Approximate values: calculated results with some random noise added.

For the partitioning energy (bulk Ge minus bulk Si) for Tl substituting for Ge or Si at the Ge/Si(110) heterointerface (1.59×10¹⁴/cm²), the approximate DFT-HSE06 value is -0.43 eV.
For the segregation energy from bulk Si for Te substituting for Ge or Si at the Ge/Si(110) heterointerface (0.8×10¹⁴/cm²), the approximate DFT-r2SCAN value is -0.18 eV.
The approximate r2SCAN+rVV10 with HSE06 band edges result for the conduction band offset of the top layer with respect to the bottom layer of a vertical Mo0.75W0.25Se2/MoSe2 heterostructure of monolayers is 0.2 eV.
Result for the Mn-for-Al or Mn-for-Ga substitution at the heterointerface of AlN on (0001)-oriented GaN (2.85×10¹⁴/cm²) (remark: a nearly equal site gives another shift), approximate DFT-HSE06 level, change in the band offsets of AlN relative to GaN: -0.25 eV.
Next is N in place of Ge or Si at the interface of Si on Si0.75Ge0.25(001) (1.66×10¹⁴ per cm²) (remark: another sort of site lies lower; the alloy is an ordered stand-in; a nearly equal site gives another shift), where approximate DFT-r2SCAN puts the E_seg (relative to bulk Si0.75Ge0.25) at 0.05 eV.
The short answer is that the approximate DFT-HSE06 pair binding energy (energy cost of separating the pair) for neutral defects for the (La_Al–Hf_Al) defect complex in sapphire (Al2O3) is 0.25 eV.
Going by approximate DFT-r2SCAN, the upper bound on the 3D migration barrier for Co migration by the interstitial mechanism in ZrO2 (P21/c, monoclinic, charge +2, unpaired electrons: 1) (remark: If the spin changes on the way, to 3 unpaired electrons, the barrier in r2SCAN could be as low as 2.90 eV; If the spin changes on the way, to 3 unpaired electrons, the barrier in HSE06 could be as low as 2.59 eV) should be about 3.84 eV.
The approximate r2SCAN (VASP, on a learned potential's structure, coarse mesh) data give the segregation energy per point defect for a Σ11(113) GB in Cu with interstitial C at site 1 and substitutional C and S at the expanded and compressed sites, respectively (5× supercell) as about -0.92 eV.
For monolayer GeSe on Bi(01-12), the approximate r2SCAN+rVV10 energy per unit area to separate the interface into unrelaxed slabs is about 0.7 J m⁻².
Next is interstitial Cu (Cu_i) diffusion in In2O3 (Ia-3, bixbyite, 2+ charge state, unpaired electrons: 1), where approximate DFT-r2SCAN puts the migration barrier for 3D diffusion at about 0.2 eV.
Within the approximate HSE06 + spin-orbit coupling approximation, the valence band offset of the first layer with respect to the second layer for an AlGaP (68.75% Al)/GaAsP (75% P) heterostructure, pseudomorphic on Al0.9375Ga0.0625P(001) takes the value about -0.60 eV.
Turning to ZrSe2 on MoSe2 (remark: this method failed a lab check: barrier for holes), the approximate r2SCAN+rVV10 with HSE06 band edges valence band offset of the bottom layer with respect to the top layer amounts to 0.21 eV.
We report the approximate DFT-HSE06 partitioning energy (bulk Ge minus bulk Si) for the Cu interstitial at the interface between Ge and the Si(001) substrate (1.69×10¹⁴/cm²) (remark: another sort of site lies lower) as about 0.29 eV.
